Machine-learning estimates, not calculations

1. film of Pd (100) [Fm$\bar{3}$m] on Cu$_{2}$ZnSnS$_{4}$ (100) [I$\bar{4}$]: ML-r2SCAN+rVV10 (remark: this method failed a lab check: work of separation) interfacial work of separation 2.44 J/m²